Compound	Space group	Case	Functional	Remark	Result
monoclinic Ca₃YPt₄	Pm	-	ML-DFT (r2SCAN)	-	intrinsic resistivity at 300 K 12 μΩ·cm
orthorhombic Y₁₂In₂Sb₅As₆	Fmm2	-	ML-r2SCAN+rVV10	-	bulk modulus B0 72 GPa
monoclinic Ta₂₁TeSe₃S₃	Cm	-	ML-r2SCAN, from the Fermi surface	-	average unscreened plasma frequency 2.1 eV
amorphous Sn₀.₃₈Zn₀.₂₇Si₀.₂₁Ga₀.₁₄Ox	-	-	ML-r2SCAN+rVV10	a learned potential made the glass	E_form -2.0 eV/atom
cubic Ba₄Hf₃TiO₁₂	Im3̄m	-	ML-r2SCAN+rVV10	-	hole effective mass mh* 2.1 mₑ
rhombohedral BaWAuIn	R3m	-	ML-DFT (r2SCAN)	-	intraband plasma frequency 3.3 eV
tetragonal NiMo₄O₈(PO₄)₂	I4̄2m	O interstitial (Oᵢ)	ML-hybrid DFT (HSE06)	further charges may be stable	acceptor ionization energy (0/-1) 1.8 eV
monolayer HfS2 on As(01-12)	-	-	ML-r2SCAN+rVV10	-	unrelaxed work of adhesion 0.3 J/m²
orthorhombic ZnRh₄Au₃	Immm	-	ML-DFT (r2SCAN)	-	G-modulus 57 GPa
a-SiO₂/a-HfO₂ (oxide layer: 75% Ti + 25% Mg)	-	-	ML-DFT (r2SCAN)	a learned potential made the glass; this method failed a lab check; the HfO2 is largely crystalline	threshold voltage shift -0.13 V
triclinic Mn₂Al₁₃(11̄0) surface	P1̄	-	ML-DFT (r2SCAN)	-	E_surf 1.1 J/m²
RbO(011) on CaO₂(001)	-	-	ML-r2SCAN+rVV10 with HSE06 band edges	-	VBO (RbO − CaO₂) 3.3 eV
rhombohedral ZnC₂Se₂O₆F₆	R3̄	-	ML-HSE06+D3	-	formation energy per atom -1.3 eV/atom
triclinic ZnCr₇O₁₂	P1	-	ML-r2SCAN+U	-	bulk modulus B0 215 GPa
orthorhombic Rb₄NaPu₃O₁₂	Fmm2	-	ML-DFT (r2SCAN)	-	formation energy per atom -2.4 eV/atom
Ta alloyed with As (T = 700 K)	-	-	ML-DFT (r2SCAN)	-	free energy change per solute atom on segregation from the bulk to grain boundaries -1.4 eV